## MgGa2WO4Se2 (P3m1), (01-16) slab
ML-r²SCAN+rVV10 results
ionization potential (IP): 5.04 eV

## Co3H3Se4O2 (Pnma), (1 0 0) slab
ML-r²SCAN+rVV10 results
ionization potential (IP): 4.82 eV

## Tl7Ac9O24 (P-1), (0 0 1) slab
ML-r2SCAN results
ionization potential (IP): 5.07 eV

## MoGa2O6 (C2), (0 0 1) slab
ML-r2SCAN results
ionization potential (IP): 8.34 eV

## Ba2SrTe3 (P-1), (1 0 -1) slab
ML-r2SCAN results
ionization potential (IP): 4.59 eV

## Li4OBr2 (I4/mmm), (0 0 1) slab
ML-r²SCAN+D4 results
ionization potential (IP): 6.34 eV

## Na2TiO3 (Cmc2_1), (1 0 0) slab
ML-r²SCAN+rVV10 results
ionization potential (IP): 5.03 eV

## NaTh2LiSb2O2 (P-4m2), (1 1 2) slab
ML-r2SCAN results
ionization potential (IP): 3.56 eV

## PbLu2Se4 (Pnma), (0 0 1) slab
ML-r²SCAN+rVV10 results
ionization potential (IP): 5.58 eV

## La4Sc2Ni3Sn3S18 (Cc), (1 0 0) slab
ML-r²SCAN+rVV10 results
ionization potential (IP): 5.64 eV

## Gd2SiO5 (C2/c), (2 0 -1) slab
ML-r2SCAN results
ionization potential (IP): 6.30 eV

## Cu2GeSiS4 (P-1), (0 0 1) slab
ML-r²SCAN+rVV10 results
ionization potential (IP): 5.23 eV

## Mg4Hf3O10 (Pbca), (1 1 0) slab
ML-r2SCAN results
ionization potential (IP): 6.21 eV

## K2ZnSe2 (Ibam), (0 1 0) slab
ML-r²SCAN+rVV10 results
ionization potential (IP): 4.01 eV

## MgGa2Ti3O10 (Amm2), (0 1 0) slab
ML-r2SCAN results
ionization potential (IP): 7.04 eV

## Ca2SiO4 (P2_1), (1 0 0) slab
ML-r2SCAN results
ionization potential (IP): 5.03 eV